bilayer Ti2PdS6 by ML-r2SCAN+rVV10 (remark: this method failed a lab check) => work of separation 0.330 J m-2
bilayer ReCl2I2 by ML-r2SCAN+rVV10 (remark: this method failed a lab check) => work of separation 0.220 J m-2
bilayer HfTe2 by ML-r2SCAN+rVV10 (remark: this method failed a lab check) => work of separation 0.310 J m-2
bilayer ZrTe3 by ML-r2SCAN+rVV10 (remark: this method failed a lab check) => work of separation 0.376 J m-2
bilayer Cu2As4O3Cl2 by ML-r2SCAN+rVV10 (remark: this method failed a lab check) => work of separation 0.298 J m-2
bilayer CoI2O6 by ML-r2SCAN+rVV10 (remark: this method failed a lab check) => work of separation 0.732 J m-2
bilayer MnO2 by ML-r2SCAN+rVV10 (remark: this method failed a lab check) => work of separation 0.371 J m-2
bilayer ScSCl by ML-r2SCAN+rVV10 (remark: this method failed a lab check) => work of separation 0.209 J m-2